Estimates from a network trained on simulations for known or invented materials:

According to ML-r²SCAN, the TaZr6Bi(1 0 3) surface (I4/mmm) has a γ_surf of 1.59 J/m².
According to ML-r²SCAN, the ScGaSi(10-10) surface (P-62m) has a γ_surf of 1.03 J/m².